Surrogate-model predictions for possibly hypothetical materials (not simulated directly).

We ran ML-r2SCAN meta-GGA on orthorhombic Au4Ga2Ge (Cmmm, No. 65) and found that its formation energy from the elements is -0.02 eV/atom.
When the Sc–Y antisite pair in orthorhombic P2ScY3 (Ibam, No. 72) (charge: 0) is calculated with ML-r2SCAN+rVV10, the antisite pair formation energy (nearby sites) is 0.06 eV.
When the YAlO3/PbTiO3 heterojunction on Sr0.5Pb0.5Hf0.5Sn0.5O3(001) is calculated with an ML model of a dielectric-dependent hybrid with spin–orbit coupling (remark: this method failed a lab check), the valence band offset ΔE_v (positive if lower in PbTiO3) is -1.14 eV.
We ran ML-r2SCAN meta-GGA on amorphous Al39B36P17Ge8 oxide (remark: a learned potential made the glass) and found that its static relative permittivity is 5.08.
When Li_Zn in cubic ordered Cd0.75Zn0.25Te (P-43m, No. 215) is calculated with ML-DD-RSH-CAM (remark: further charges may be stable), the ε(0/-1) − E_v is 0.06 eV.
When Si0.88Zr0.12O0.918N0.721 glass is calculated with ML-r2SCAN+rVV10 (remark: a learned potential made the glass), the elastic modulus is 143 GPa.
We ran ML-r2SCAN meta-GGA on the (010) surface plane of triclinic Au3FeRhSbSr2 (P-1, No. 2) and found that its work function Φ is 3.45 eV.
We ran ML-r2SCAN+rVV10 on Si43C57 glass (mass density 2.618 g cm⁻³) (remark: a learned potential made the glass) and found that its elastic modulus is 261 GPa.
We ran ML-r2SCAN+U on MoMg4O8 (R-3m) (remark: without LO-TO splitting) and found that its highest Γ-point phonon frequency is 820 cm⁻¹.
When ZrGa in contact with AlGaN2(10-10) is calculated with ML-r2SCAN with HSE06 band edges (remark: this method failed a lab check), the electron barrier height is 1.69 eV.
When interstitial N in Cd4Se3S (Pmn21) is calculated with an ML model of the study of a defect (r2SCAN, against HSE06's band edges) (remark: further charges may be stable), the E_f(defect) at E_F = (E_V + E_C)/2 for the most favorable chemical potentials is 4.19 eV.
We ran ML-r2SCAN meta-GGA on rhombohedral Fe53Mn (R32, No. 155) and found that its predicted band-gap energy is 0.00 eV.
We ran ML-DFT-LDA on the (010) surface plane of monoclinic Al7BiTi64 (Cm, No. 8) and found that its work function Φ is 4.16 eV.
When monoclinic F8S (C2/m, No. 12) is calculated with ML-r2SCAN+rVV10, the effective mass (holes) is 13.9 m₀.
We ran ML-HSE06 with spin–orbit coupling on the HgxZn1−xS (x = 0.5625)/Si1−xGex (x = 0.6875) heterojunction on Zn0.75Cd0.25Se(110) (remark: this method failed a lab check) and found that its conduction band offset ΔE_c (positive if lower in Hg0.5625Zn0.4375S) is 0.57 eV.
We ran ML-r2SCAN meta-GGA on W79Co8Ge5Si8 glass (remark: a learned potential made the glass; the modulus is about 15% above a fully relaxed glass's) and found that its elastic modulus is 215 GPa.
When In0.57Si0.43O1.334N0.254 glass is calculated with ML-r2SCAN+rVV10 (remark: a learned potential made the glass), the per-atom formation energy is -2.06 eV/atom.
We ran ML-r2SCAN+U on monoclinic FeO12SbTi4 (C2, No. 5) and found that its effective mass (holes) is 4.0 m₀.
We ran ML-r2SCAN meta-GGA on cubic HgSm (Pm-3m, No. 221) and found that its G is 23.3 GPa.
When Ge/In0.4375Ga0.5625As0.9375P0.0625 on GaP(001) is calculated with ML-HSE06 with spin–orbit coupling (remark: this method failed a lab check), the conduction band offset ΔE_c (positive if lower in Ge) is -0.21 eV.
When cubic Ba26O27Sr (F-43m, No. 216) is calculated with ML-HSE06 hybrid DFT, the predicted band-gap energy is 3.52 eV.
We ran ML-r2SCAN+rVV10 on P42/mnm CoGa3(111) on Im-3m W(100), fit 2 (remark: this method failed a lab check) and found that its work of separation W_sep is 4.55 J m⁻².
We ran ML-r2SCAN meta-GGA on tetragonal ordered Mg0.9375Zn0.0625S (P-42m, No. 111) and found that its high-frequency dielectric constant ε_∞ is 3.87.
When tetragonal AlLaNPd (P4/nmm, No. 129) is calculated with ML-HSE06 hybrid DFT, the predicted band-gap energy is 0.00 eV.
When Hf3Tl on amorphous HfO2 is calculated with ML-r2SCAN meta-GGA (remark: a learned potential made the glass; this method failed a lab check), the WF_eff is 3.51 eV.
When cubic Mg4Ni (Im-3m, No. 229) is calculated with ML-r2SCAN meta-GGA, the G is 31.4 GPa.
When the ZnSe1−xTex (x = 0.5)/In0.3125Ga0.6875As0.9375P0.0625 heterojunction on GaAs(001) is calculated with ML-HSE06 with spin–orbit coupling (remark: this method failed a lab check), the conduction band offset ΔE_c (positive if lower in ZnSe0.5Te0.5) is -0.73 eV.
We ran ML-HSE06 with spin–orbit coupling on the ZnxCd1−xSe (x = 0.25)/In0.1875Al0.75Ga0.0625As0.1875Sb0.8125 heterojunction on InP(001) (remark: this method failed a lab check) and found that its valence band offset ΔE_v (positive if lower in In0.1875Al0.75Ga0.0625As0.1875Sb0.8125) is -1.33 eV.
When Si and Ti on each other's sites in Ti5Si3 (I4/mcm) (charge: 0) is calculated with ML-r2SCAN meta-GGA, the antisite pair formation energy (nearby sites) is 3.09 eV.
When orthorhombic CaSr5Zn6 (Cmmm, No. 65) is calculated with ML-r2SCAN meta-GGA, the plasma energy ħω_p is 4.46 eV.
We ran ML-r2SCAN+rVV10 on KSn3W2O8F9 (P1) and found that its bulk elastic modulus is 41.7 GPa.
We ran ML-r2SCAN with HSE06 band edges on Cu2As in contact with In2AsP(001) (remark: this method failed a lab check) and found that its electron barrier height is 0.01 eV.